Estimates from a network trained on simulations for real and hypothetical materials (not first-principles results):

crystal  symmetry  case  theory  result
Ni6SnSi  P4/mmm  (111) surface  ML-RPBE  adsorption energy of O by RPBE 0.11 eV
Sr₂Ga₃Si₄  C2/m  (100) slab  ML-RPBE  adsorption energy of S by RPBE -1.40 eV
FeCo₅In₄  P4/mmm  (110) slab  ML-RPBE  adsorption energy of S by RPBE -1.86 eV
Ni₁₇Ge₃Bi₃P₂  P1  (100) slab  ML-RPBE  adsorption energy of O by RPBE 0.83 eV
Nb₂HfSeO₆  Pbcn  (001) slab  ML-r2SCAN meta-GGA  adsorption energy of Cl by r2SCAN 0.19 eV
AcLaTi₁₄N₁₆  I4̄m2  (102) slab  ML-RPBE  adsorption energy of C by RPBE 2.42 eV
Hf15Zr5C4N16  Immm  (011) surface  ML-r2SCAN meta-GGA  adsorption energy of H by r2SCAN -0.64 eV
MgTiZnGa  Pmmm  (111) surface  ML-RPBE  adsorption energy of H by RPBE -0.54 eV
Ca2ZnAsN  P21/m  (100) surface  ML-r2SCAN meta-GGA  adsorption energy of F by r2SCAN -1.54 eV
Mg₃Ir₂Pt₂CdSb₄  Pm  (100) slab  ML-RPBE  adsorption energy of CO by RPBE -1.41 eV
Ba₃CaO₄  R3̄  (112̄6) slab  an ML model of the study of adsorption in HSE06+D4 (starting from r2SCAN+rVV10's structures)  adsorption energy of H by HSE06+D4 0.06 eV
PtGe  Pnma  (011) surface  ML-BEEF-vdW, on RPBE's structures  adsorption energy of H by BEEF-vdW -0.10 eV